# A fitted model's guesses for real and hypothetical materials

## MnSi (manganese silicide) (space group P2₁3, no. 198), Mn–Si exchange defect, charge: 0
ML-r2SCAN meta-GGA results
energy to exchange two nearby atoms: 2.73 eV

## Mn₂CaO₄ (space group P2₁/c, no. 14), Ca–Mn exchange defect, charge: 0
ML-r2SCAN+U results
energy to exchange two nearby atoms: 2.21 eV

## Y3Mo (space group Fm-3m), Y and Mo on each other's sites, charge: 0
ML-r2SCAN meta-GGA results
energy to exchange two nearby atoms: 1.04 eV

## WFeBa₂O₆ (space group P2₁/c, no. 14), Ba–Fe exchange defect, charge: 0
ML-r2SCAN+U results
energy to exchange two nearby atoms: 3.54 eV

## Ag₅Ca (space group P-43m, no. 215), Ag–Ca exchange defect, charge: 0
ML-r2SCAN meta-GGA results
energy to exchange two nearby atoms: 1.16 eV

## AsTe₂ (space group C2, no. 5), As–Te exchange defect, charge: 0
ML-r2SCAN+rVV10 results
energy to exchange two nearby atoms: 0.26 eV

## Fe₄DySi₂ (space group Pnnm, no. 58), Fe–Si exchange defect, charge: 0
ML-r2SCAN meta-GGA results
energy to exchange two nearby atoms: 1.60 eV

## AgAlSe₂ (silver aluminum diselenide) (space group I-42d, no. 122), Ag–Al exchange defect, charge: 0
ML-r2SCAN meta-GGA results
energy to exchange two nearby atoms: 1.79 eV